Estimated by a model fitted to DFT

Within ML-predicted r2SCAN+rVV10, Sr(10-10) [P6<sub>3</sub>/mmc] on ScS(100) [Fm-3m] is found to have a work of separation of 0.9 J/m². Within ML-predicted r2SCAN+rVV10, P63/mmc Be(0001) on Pnma SrZrO3(010) (remark: this method failed a lab check: work of separation) is found to have a work of separation of 1.3 J/m². Within ML-predicted r2SCAN+rVV10, W(110) [Pm-3n] on Co<sub>2</sub>FeAl(110) [Fm-3m] is found to have a work of separation of 4.7 J/m². TbTe(100) [Fm-3m] on RbSmO<sub>2</sub>(0001) [R-3m] was studied in ML-predicted r2SCAN+rVV10 (remark: this method failed a lab check: work of separation), where its work of separation equals 0.2 J/m².